Surrogate-model predictions

ML-HSE06 hybrid DFT gives interstitial W (W_i) diffusion in zircon-type HfSiO4 (I41/amd, no. 141) (triply positive) a migration barrier of 1.11 eV.
ML-HSE06 hybrid DFT predicts that a nearest-neighbor Sr_Hf–Li_Hf pair in monoclinic HfO2 (P21/c, no. 14) has an Eb for Li_Hf^{-} + Sr_Hf^{2-} → (Li_Hf-Sr_Hf)^{3-} (positive means attraction) of 0.94 eV.